Estimates from a network trained on simulations for known or invented materials (not calculations).

According to ML-r2SCAN+U, potassium cadmium chromium hydride (KCdCrH6) (P-31c, No. 163) has a distance to the next conduction band of its spin of 0.06 eV.
According to ML-r2SCAN+rVV10 with HSE06 band edges, the point defect Cd(Ba) in barium cadmium telluride (BaCdTe2) (Pmc2_1, No. 26) (under the most favorable growth conditions for the defect) (remark: further charges may be stable) has a formation energy with Fermi level at valence band top (charge +1) of 0.95 eV.